Values estimated by a neural network for real and hypothetical materials (not first-principles results).

At the ML-r2SCAN shifted to the HSE06 gap level, PbMn2F6 in P-31m, no. 162 shows a n⊥c (λ = 589 nm) of 1.61.
At the ML-r2SCAN level, OsIr2Ga7 in I4/mmm, no. 139 shows a dip reflectance of 38.7 %.
According to ML-r2SCAN+rVV10 with HSE06 band edges, a cubic SrO(100)/trigonal BaMg2Bi2(0001) heterostructure has an Ec(SrO) - Ec(BaMg2Bi2) of 0.81 eV.
At the ML-r2SCAN+rVV10 level, SrAg6Hg3Rh2Se10 in P-1, no. 2 shows an estimated smallest direct gap including spin–orbit coupling (SOC) of 0.46 eV.
According to ML-r2SCAN+rVV10, Cd3Bi3AsSe2 in P63mc has a net magnetization of 0.000 Bohr magnetons per atom.
According to ML-r2SCAN shifted to the HSE06 gap, Y2Mg4C3Se in P-3m1, no. 164 has a direct-transition absorption onset at α = 1 × 10⁴ cm⁻¹ of 1.81 eV.
At the ML-r2SCAN+U level, MnCuNiAgO4 in P2/m, no. 10 shows a splitting between the lowest CB and the next like-spin CB of 0.38 eV.
According to ML-r2SCAN, LaYNi in P2_1/m, no. 11 has an imaginary part of the dielectric constant due to interband transitions at 1 eV of 33.2.